Machine-learned estimates follow: all values approximate what the named method would give, and none is a calculation or measurement. Some random noise has been added.

For an As–S defect pair (As_Ge–S_Ge) in zinc-blende Si0.5Ge0.5 (long-range-ordered alloy), the Eb (neutral pair from neutral constituents, > 0 is attractive) at the ML-HSE06 level of theory is 0.4 eV.
ML-HSE06 puts the binding energy Eb (neutral pair from neutral constituents, positive means attraction) for a complex of substitutional O and the S interstitial in diamond cubic Si at 3.1 eV.
For the complex formed by a substitutional Fe impurity at the Ge site and a substitutional vanadium impurity at the Si site in zinc blende SiGe (compositionally ordered alloy), the ML-HSE06 binding energy (positive if they attract) (between neutral defects) is about 2.3 eV.
When interstitial Fe next to interstitial Zn in diamond cubic Si (Fd-3m) is treated with ML-HSE06, the complex binding energy (positive if bound) for neutral pair from neutral constituents is 0.9 eV.
Note that the ML-HSE06 pair binding energy (neutral pair from neutral constituents, energy released on pairing) for H$_\text{Si}$–Na$_\text{Ge}$ in zincblende Si$_{0.5}$Ge$_{0.5}$ (ordered arrangement of the alloy atoms) is 2.55 eV.
The ML-HSE06 binding energy (energy cost of separating the pair) for neutral pair from neutral constituents for the nitrogen-phosphorus pair (Nᵢ–P_{Ge}) in zinc-blende SiGe (chemically ordered alloy) is 1.5 eV.
For a system consisting of the Au_{i}–La_{Ge} center in α-germanium, the ML-HSE06 binding energy (positive if they attract) (between neutral defects) is about 2.6 eV.
For an interstitial F atom neighboring an interstitial Sc atom (F_i–Sc_i) in diamond cubic Si (Fd-3m, #227), the binding energy (positive if they attract) (between neutral defects) expected from ML-HSE06 is 1.6 eV.
As for an extra carbon atom between lattice sites added to a monovacancy with four C substituted in its first shell in diamond cubic Si (Fd-3m), the neutral-interstitial binding energy with ML-HSE06 comes out at 3.0 eV.
The value we adopt for the ML-HSE06 total binding energy (fully separated minus clustered, neutral charge states throughout) of a complex of one vacancy and two In and two Ge on adjoining lattice sites in diamond cubic Si (Fd-3m) is 4.8 eV.
